Estimates, from a fitted model

# ML-estimated band gap [electron-volts]; ML-estimated enthalpy of formation ΔH_f [eV atom⁻¹]; ML-estimated mean atomic volume [Å³]; ML-estimated bulk modulus B [GPa]
Ta₂Ni₀.₉Pd₀.₁S₅ | 0.30 -1.00 19.45 61
KAsP₂S₆ [P2₁, #4] | 2.9 -0.56 24.3 16
Ba9Ni7Br2O15 | 2.1 -2.23 17.91 73
CdSe₀.₈₄S₀.₁₆ | 1.8 -0.73 27.4 54
SnAg₂S₄Pb | 1.4 -0.37 23.1 38
BrCu₃KO₉S₂ | 2.5 -1.36 13.67 46
CuIn₀.₂₇Ga₀.₇₃S₁.₈₁Te₀.₁₉ | 1.9 -0.66 20.2 76
Li₃.₉₂Cr₁.₀₈SeO₆ | 3.1 -2.02 9.79 80
Cu₀.₈₈Fe₀.₁₂O | 1.8 -0.88 10.96 140
InK₃S₃ | 3.1 -1.29 29.9 22
O3Cu0.42Ge0.58N0.86 | 3.2 -0.77 13.61 27
GdBiSb₂O₈ | 3.3 -2.08 13.17 130
LiCs₂Sb | 1.3 -0.57 40.9 13
K₀.₈Fe₁.₂₈Hg₀.₃₂S₂ | 1.0 -0.84 23.1 29
Ni₀.₉B₀.₁O | 3.7 -1.39 9.19 190
Sb₂W₀.₈₅Te₀.₁₅O₆ | 2.5 -1.71 14.35 54
SrNb2Bi2S9 | 1.3 -0.95 23.1 43
Hg5Cd(Ga2S5)3 | 2.5 -0.63 22.8 45
Ga₂GeS | 1.5 -0.43 22.0 68
Te₀.₉₈PbSe₀.₀₂ | 0.29 -0.37 33.1 41
V₈Al₂Ce₃Te₄Se₁₆ | 0.26 -1.11 22.4 64
Al₀.₈₄Ga₀.₁₆Sb₀.₄₄As₀.₅₆ | 1.5 -0.42 25.3 66
MgCs₃Br₅ | 6.2 -2.05 38.9 13
IrGe3P2.7Si0.3 | 1.2 -0.40 17.51 130